CaLa2H8 in P-1
functional: ML-DFT (r2SCAN)
mh*: 0.8 m₀

KCdGa3AsI12 in C2/c
functional: ML-r²SCAN+rVV10
mh*: 5 m₀

CaLaCuSe2S in Cmcm
functional: ML-DFT (r2SCAN)
mh*: 1.5 m₀

Ag3VSe2S2 in Fmm2
functional: ML-r²SCAN+rVV10
mh*: 0.7 m₀

Ga(HF2)F2 in P21/m
functional: ML-r²SCAN+rVV10
mh*: 6 m₀

MnVCl4 in Imma
functional: ML-r²SCAN+U
mh*: 14 m₀

Tl2In2SiS6 in P-1
functional: ML-r²SCAN+rVV10
mh*: 1.2 m₀

Tl2BaCr2O8 in R-3m
functional: ML-DFT (r2SCAN)
mh*: 1.9 m₀

BeAlSiO3N in P21/m
functional: ML-DFT (r2SCAN)
mh*: 2.2 m₀

Na2Rh2GeSe6 in C2/m
functional: ML-DFT (r2SCAN)
mh*: 1.3 m₀

Cs3PS4 in Pmn21
functional: ML-HSE06 with spin-orbit coupling where it matters, averaged at 300 K, over all directions
⟨mh*⟩ (HSE06): 3 m₀

Na2SiAg2CF12 in Pna21
functional: ML-DFT (r2SCAN)
mh*: 24 m₀